Estimated by a model fitted to DFT

compound & symmetry & system & theory & result \\
\hline
molybdenite (MoS$_{2}$) & P6$_{3}$/mmc, hexagonal & Ti–Si defect pair (Ti$_{\mathrm{Mo}}$–Si$_{\mathrm{Mo}}$) & ML-estimated HSE06 hybrid DFT & binding energy (positive means attraction) for Si$_{\mathrm{Mo}}$ (q = -1) + Ti$_{\mathrm{Mo}}$ (q = -1) ⇌ (Si$_{\mathrm{Mo}}$–Ti$_{\mathrm{Mo}}$) (q = -2) 0.08 eV \\
cubic C & Fd$\bar{3}$m, cubic & N–Be defect pair (N$_{\mathrm{i}}$–Be$_{\mathrm{C}}$) & ML-HSE06 hybrid DFT & binding energy (positive means attraction) for Be$_{\mathrm{C}}$ (q = 0) + N$_{\mathrm{i}}$ (q = +1) ⇌ (Be$_{\mathrm{C}}$–N$_{\mathrm{i}}$) (q = +1) 4.96 eV \\
CuAu-type In$_{0.5}$Ga$_{0.5}$As & - & Re–C defect pair (Re$_{\mathrm{In}}$–C$_{\mathrm{In}}$), chemically ordered alloy & estimated HSE06 hybrid DFT & binding energy (positive means attraction) for C$_{\mathrm{In}}$ (q = +1) + Re$_{\mathrm{In}}$ (q = 0) ⇌ (C$_{\mathrm{In}}$–Re$_{\mathrm{In}}$) (q = +1) 0.11 eV \\
tetragonal HfSiO$_{4}$ & I4$_{1}$/amd, tetragonal & vanadium interstitial neighboring Si-site Mg & ML-predicted HSE06 hybrid DFT & binding energy (positive means attraction) for Fermi level at the conduction band minimum -0.99 eV \\
hexagonal BN & - & Ti–Mo defect pair (Ti$_{\mathrm{B}}$–Mo$_{\mathrm{B}}$) & ML-HSE06 hybrid DFT & binding energy (positive means attraction) for Mo$_{\mathrm{B}}$ (q = 0) + Ti$_{\mathrm{B}}$ (q = -1) ⇌ (Mo$_{\mathrm{B}}$–Ti$_{\mathrm{B}}$) (q = -1) 1.48 eV \\
GaSb & - & S–F defect pair (S$_{\mathrm{Sb}}$–F$_{\mathrm{Sb}}$) & ML-estimated HSE06 hybrid DFT & binding energy (positive means attraction) for Fermi level in the middle of the gap 0.57 eV \\
zinc-blende AlAs & F-43m & Sc on Al's site next to interstitial Ni & ML-predicted HSE06 hybrid DFT & binding energy (positive means attraction) for Sc$_{\mathrm{Al}}$ (q = 0) + Ni$_{\mathrm{i}}$ (q = +2) ⇌ (Sc$_{\mathrm{Al}}$–Ni$_{\mathrm{i}}$) (q = +2) 0.19 eV \\
GaN & - & Ni–B defect pair (Ni$_{\mathrm{i}}$–B$_{\mathrm{Ga}}$) & ML-HSE06 hybrid DFT & binding energy (positive means attraction) for B$_{\mathrm{Ga}}$ (q = 0) + Ni$_{\mathrm{i}}$ (q = +1) ⇌ (B$_{\mathrm{Ga}}$–Ni$_{\mathrm{i}}$) (q = +1) 0.81 eV \\
zinc-blende Si$_{0.5}$Ge$_{0.5}$ & - & Be–Be defect pair (Be$_{\mathrm{Ge}}$–Be$_{\mathrm{Ge}}$), chemically ordered alloy & ML-estimated HSE06 hybrid DFT & binding energy (positive means attraction) for Fermi level in the middle of the gap -1.23 eV \\
beta-Ga$_{2}$O$_{3}$ & C2/m, monoclinic & Be–Hf defect pair (Be$_{\mathrm{i}}$–Hf$_{\mathrm{Ga}}$) & ML-estimated HSE06 hybrid DFT & binding energy (positive means attraction) for Hf$_{\mathrm{Ga}}$ (q = +1) + Be$_{\mathrm{i}}$ (q = 0) ⇌ (Hf$_{\mathrm{Ga}}$–Be$_{\mathrm{i}}$) (q = +1) 0.16 eV \\
Si & - & Zn–Pd defect pair (Zn$_{\mathrm{Si}}$–Pd$_{\mathrm{Si}}$) & surrogate HSE06 hybrid DFT & binding energy (positive means attraction) for Pd$_{\mathrm{Si}}$ (q = 0) + Zn$_{\mathrm{Si}}$ (q = -1) ⇌ (Pd$_{\mathrm{Si}}$–Zn$_{\mathrm{Si}}$) (q = -1) 1.36 eV \\
monoclinic ZrO$_{2}$ & - & Ni–Ge defect pair (Ni$_{\mathrm{i}}$–Ge$_{\mathrm{Zr}}$) & surrogate HSE06 hybrid DFT & binding energy (positive means attraction) for neutral defects 0.96 eV \\
zinc-blende ZnS & F$\bar{4}$3m, cubic & Fe–Ag defect pair (Fe$_{\mathrm{Zn}}$–Ag$_{\mathrm{Zn}}$) & estimated HSE06 hybrid DFT & binding energy (positive means attraction) for Fermi level in the middle of the gap 0.09 eV \\
monoclinic InGaZnO$_{4}$ & P2/m, monoclinic & vacancy–Si defect pair (V$_{\mathrm{O}}$–Si$_{\mathrm{Zn}}$), chemically ordered alloy & ML-HSE06 hybrid DFT & binding energy (positive means attraction) for neutral defects -0.49 eV \\
monoclinic HfO$_{2}$ & - & Te–Sc defect pair (Te$_{\mathrm{O}}$–Sc$_{\mathrm{Hf}}$) & estimated HSE06 hybrid DFT & binding energy (positive means attraction) for Sc$_{\mathrm{Hf}}$ (q = -1) + Te$_{\mathrm{O}}$ (q = -2) ⇌ (Sc$_{\mathrm{Hf}}$–Te$_{\mathrm{O}}$) (q = -3) 0.23 eV \\
α-quartz SiO$_{2}$ & P3$_{2}$21, trigonal & vacancy–Sn defect pair (V$_{\mathrm{O}}$–Sn$_{\mathrm{Si}}$) & surrogate HSE06 hybrid DFT & binding energy (positive means attraction) for Fermi level at the conduction band minimum 2.14 eV \\
ZnO & - & Ti–Re defect pair (Ti$_{\mathrm{Zn}}$–Re$_{\mathrm{Zn}}$) & ML-predicted HSE06 hybrid DFT & binding energy (positive means attraction) for Fermi level at the conduction band minimum -0.3 eV \\
rhombohedral perovskite LaAlO$_{3}$ & - & Zn–Y defect pair (Zn$_{\mathrm{La}}$–Y$_{\mathrm{La}}$) & surrogate HSE06 hybrid DFT & binding energy (positive means attraction) for Y$_{\mathrm{La}}$ (q = +1) + Zn$_{\mathrm{La}}$ (q = +1) ⇌ (Y$_{\mathrm{La}}$–Zn$_{\mathrm{La}}$) (q = +2) 0.23 eV \\
rutile TiO$_{2}$ & P4$_{2}$/mnm, tetragonal & Mn–Sr defect pair (Mn$_{\mathrm{i}}$–Sr$_{\mathrm{Ti}}$) & ML-estimated HSE06 hybrid DFT & binding energy (positive means attraction) for neutral defects 4.2 eV \\
GaAs & - & Co–Sn defect pair (Co$_{\mathrm{i}}$–Sn$_{\mathrm{Ga}}$) & ML-HSE06 hybrid DFT & binding energy (positive means attraction) for Sn$_{\mathrm{Ga}}$ (q = +1) + Co$_{\mathrm{i}}$ (q = +1) + 2 e⁻ ⇌ (Sn$_{\mathrm{Ga}}$–Co$_{\mathrm{i}}$) (q = 0) -0.15 eV \\
4H-SiC & P63mc & Al on Si's site next to interstitial N & ML-estimated HSE06 hybrid DFT & binding energy (positive means attraction) for Al$_{\mathrm{Si}}$ (q = -1) + N$_{\mathrm{i}}$ (q = +1) ⇌ (Al$_{\mathrm{Si}}$–N$_{\mathrm{i}}$) (q = 0) 1.03 eV \\
alpha-Al$_{2}$O$_{3}$ & R$\bar{3}$c, rhombohedral & C–Si defect pair (C$_{\mathrm{i}}$–Si$_{\mathrm{Al}}$) & ML-estimated HSE06 hybrid DFT & binding energy (positive means attraction) for Si$_{\mathrm{Al}}$ (q = +1) + C$_{\mathrm{i}}$ (q = -2) ⇌ (Si$_{\mathrm{Al}}$–C$_{\mathrm{i}}$) (q = -1) 1.64 eV \\
CdTe & - & N–vacancy defect pair (N$_{\mathrm{i}}$–V$_{\mathrm{Cd}}$) & ML-HSE06 hybrid DFT & binding energy (positive means attraction) for neutral defects 1.29 eV \\
β-Si$_{3}$N$_{4}$ & - & Li–Ge defect pair (Li$_{\mathrm{i}}$–Ge$_{\mathrm{Si}}$) & ML-estimated HSE06 hybrid DFT & binding energy (positive means attraction) for Ge$_{\mathrm{Si}}$ (q = 0) + Li$_{\mathrm{i}}$ (q = -1) ⇌ (Ge$_{\mathrm{Si}}$–Li$_{\mathrm{i}}$) (q = -1) 1.98 eV \\